Approximate values from a learned model for possibly hypothetical materials (not calculations):

We ran ML-r²SCAN+U on CoCr2Zr2Y2O11 (#3) and found that its hole mass is 9.9 m_e.
When the (111) surface of Cr4C3N (Pmm2) is calculated with ML-r2SCAN meta-GGA, the surface energy is 3.37 J/m².
We ran ML-r2SCAN meta-GGA on calcium gallate (#227) (remark: without LO-TO splitting) and found that its highest zone-center phonon frequency is 675 cm⁻¹.
We ran ML-r2SCAN meta-GGA on CsCuBC2F11 (Pmc21) and found that its mean electron effective mass is 1.82 electron masses.
When TlSiF5 (#44) is calculated with ML-r2SCAN meta-GGA, the estimated band gap is 5.99 eV.
When the Cu (100)/1L HfS2 contact is calculated with ML-r²SCAN+rVV10 with HSE06 band edges (remark: this method failed a lab check), the electron barrier is 0.29 eV.
When a-Ti0.65Ga0.21Ba0.14O1.755 is calculated with ML-r2SCAN meta-GGA (remark: a learned potential made the glass), the static dielectric constant is 21.1.
We ran ML-r²SCAN+rVV10 with HSE06 band edges on the AuIn2 (111)/1L MoSi2N4 contact (remark: this method failed a lab check) and found that its electron barrier is 0.26 eV.
We ran ML-HSE06 hybrid DFT on Ta2ThLi4H2SeO12 (#62) and found that its estimated band gap is 4.28 eV.
When the (111) facet of Ga4Co3Ba (#123) is calculated with ML-r2SCAN meta-GGA, the work function is 3.37 eV.
We ran an ML model of the study of adsorption in HSE06 (starting from r²SCAN's structures) on the (111) facet of Al3InAs4 (#215) and found that its adsorption energy of S by HSE06 is -0.48 eV.
We ran ML-r²SCAN+rVV10 with HSE06 band edges on hexagonal TaS2 (0001) on a trigonal CaMg2As2 (0001) substrate (remark: this method failed a lab check) and found that its electron barrier is 1.75 eV.
When C4H7N3O4S (#14) is calculated with ML-r²SCAN+rVV10, the mean electron effective mass is 7.9 electron masses.
When MnLa2BaS5 (#140) is calculated with ML-r2SCAN meta-GGA (remark: without LO-TO splitting), the highest zone-center phonon frequency is 378 cm⁻¹.
We ran ML-r²SCAN, quasi-harmonic to first order on Th2LiN3 (#71) and found that its mean linear thermal expansion at 300 K by r2SCAN is 10.6 10⁻⁶/K.
When Nb5Mn2Te3P3 (#1) is calculated with ML-r2SCAN meta-GGA, the bulk modulus is 96 GPa.
When the (11-20) facet of Al7P5Se3 (#156) is calculated with ML-r²SCAN+rVV10, the surface energy is 0.92 J/m².
We ran ML-r²SCAN+rVV10 with HSE06 band edges on the cubic CaS (100)/monoclinic Ba2TiO4 (10-1) heterointerface and found that its valence offset (film less substrate) is 1.73 eV.
When an Al_Be center in BeAg2SiSe4 (#82) (in the growth that favours it most) is calculated with ML-r²SCAN with HSE06 band edges (remark: further charges may be stable), the formation energy with Fermi level in mid gap is 0.57 eV.
We ran ML-r²SCAN+rVV10 on the (01-11) facet of V7NbS14 (#147) and found that its work function is 5.38 eV.
When the interface of AlP0.8125As0.1875 with Zn0.8125Mg0.1875S0.125Se0.875 (substrate: GaP(110)) is calculated with ML-HSE06 + SOC (remark: this method failed a lab check), the hole barrier from the first layer into the second is 0.19 eV.
When Ho3SiBTe3O5 (#4) is calculated with ML-r2SCAN meta-GGA, the electronic permittivity is 5.95.
When TiPtCl6 (#12) is calculated with ML-r²SCAN+rVV10, the bulk modulus is 16.5 GPa.
When a-Pb0.05Te0.38Se0.57 is calculated with ML-r²SCAN+rVV10 (remark: a learned potential made the glass), the density is 5.17 g/cm³.
When the tetragonal Cu2HgSiTe4 (001)/tetragonal AgYTe2 (001) heterointerface is calculated with ML-r²SCAN+rVV10 with HSE06 band edges, the valence offset (film less substrate) is 0.17 eV.
When Al with Pt in solid solution (550 K) is calculated with ML-r2SCAN meta-GGA, the free energy of segregation to grain boundaries is -0.57 eV.
We ran ML-r²SCAN+rVV10 on Ca2SrN2 (#164) (at 300 K) and found that its isotopically pure lattice thermal conductivity is 4.0 W/(m K).
When IrIn2 (#141) is calculated with ML-r2SCAN meta-GGA, the resistivity at 300 K is 28.4 μΩ cm.
We ran ML-r2SCAN meta-GGA on the (100) facet of CuPtScY (#38) and found that its work function is 3.22 eV.
We ran ML-r²SCAN on a learned potential's paths on Mg_i migration in magnesium selenide (#186) (ion charge: 2, path: the easiest) and found that its migration barrier is 0.74 eV.
We ran ML-r2SCAN meta-GGA on the (010) facet of MgCuBPO6 (#9) and found that its surface energy is 0.97 J/m².
We ran ML-r²SCAN+rVV10 with HSE06 band edges on the Rh (001)/MgTiO3 (10−14) interface and found that its electron barrier is 1.55 eV.